Q: What does ML-r²SCAN give for orthorhombic NbIn2Mo3 (Imma, orthorhombic)?
A: The interband ε2 (1.5 eV) is 30.4.

Q: What does ML-r²SCAN give for In2Cd2Sn (Amm2)?
A: The mean sound speed is 1.30 km/s.

Task: estimate the ML-r2SCAN with HSE06 band edges result for the point defect Gd_{Sr} in monoclinic Sr2P6O17 (P21, monoclinic) (in the growth that favours it most) (remark: further charges may be stable).
Answer: formation energy with Fermi level at valence band top (charge +1) -2.98 eV

Q: What does ML-r2SCAN+U give for monoclinic Th2V2O7 (C2/c, monoclinic)?
A: The electron density of states mass is 6.6 m_e.

Task: estimate the ML-r2SCAN + spin-orbit coupling result for orthorhombic CsLiPdO3 (Cmcm, orthorhombic).
Answer: valence spin splitting coefficient α 0.0000 eV Å

Q: What does ML-r²SCAN give for Y2NiIr2 (C2/m)?
A: The elastic constant (C33) is 197 GPa.

Task: estimate the ML-r2SCAN with HSE06's shift result for amorphous Ti89Te11 oxide (remark: a learned potential made the glass; this method failed a lab check).
Answer: refractive index at 633 nm 2.406

Task: estimate the ML-r2SCAN+rVV10 result for rhombohedral La8GeBi3Te4 (R-3m, rhombohedral).
Answer: rms Fermi velocity 6.06 ×10⁵ m/s

Q: What does ML-r2SCAN+rVV10 give for a P21/c Mg3P2O8(011)/P4/n SrBr2(001) junction?
A: The shortest distance across is 2.38 Å.

Task: estimate the ML-r2SCAN+rVV10 result for orthorhombic Sr3Cu2 (Cmc21, orthorhombic).
Answer: elastic constant (C44) 11.5 GPa

Task: estimate the ML-r²SCAN result for rhombohedral Sc2(GeN2)3 (R32, rhombohedral).
Answer: hydrostatic bulk modulus 150 GPa

Q: What does ML-r²SCAN give for tetragonal Sr5Pt2Au (I4/mcm, tetragonal)?
A: The lowest plasma frequency is 2.15 eV.